# Output of a DFT surrogate for possibly hypothetical materials

| Formula | Space group | System | Theory | Remark | Result |
|---|---|---|---|---|---|
| Hg0.25Cd0.75S0.0625Te0.9375/CdTe on CdTe(001) | - | - | ML-HSE06 + spin-orbit coupling | this method failed a lab check | conduction-band offset (CdTe minus Hg0.25Cd0.75S0.0625Te0.9375) 0.41 eV |
| amorphous Tm2O3 on Ge | - | - | ML-r²SCAN with hybrid band edges | a learned potential made the glass; this method failed a lab check; 4f levels left out | electron injection barrier 2.61 eV |
| Hg0.3125Zn0.6875S0.625Se0.375/AlxGa1−xAs (x = 0.375) heterojunction grown on Si(001) | - | - | ML-HSE06 + spin-orbit coupling | this method failed a lab check | conduction-band offset (Al0.375Ga0.625As minus Hg0.3125Zn0.6875S0.625Se0.375) 0.76 eV |
| amorphous In41Ga35Zn24 oxide | - | - | ML-r²SCAN+rVV10 | a learned potential made the glass | density (d) 6.06 g/cm^3 |
| Ba8GeMo7O32 | P2 | (100) surface, from the bulk band edges | ML-r²SCAN+U | - | E_vac − E_VBM 6.57 eV |
| Mg6Ti9N16 | C2/m | (001) surface | ML-r2SCAN | - | surface formation energy 1.39 J/m^2 |
| Cr7OsN16 | No. 6 | - | ML-HSE06 | - | estimated E_g 0.00 eV |
| amorphous Ga44La36Ta20 oxynitride with 16% N | - | - | ML-r2SCAN | a learned potential made the glass | ΔE_form -2.65 eV atom⁻¹ |
| Al39ThN40 | No. 8 | neutral N vacancy, N-rich chemical potentials | ML-r2SCAN | - | energy of formation 4.44 eV |
| LaNbO4 | C2/c | interstitial H | ML-DD-RSH-CAM | further charges may be stable | E(1-/0) - E_VBM 5.15 eV |
| In0.875Ga0.125P0.4375Sb0.5625/InP heterojunction grown on InP(001) | - | - | ML-HSE06 + spin-orbit coupling | this method failed a lab check | valence-band offset (In0.875Ga0.125P0.4375Sb0.5625 minus InP) 1.02 eV |
| Nb2CS2 | No. 164 | neutral S vacancy, S-rich chemical potentials | ML-r²SCAN+rVV10 | - | energy of formation 2.48 eV |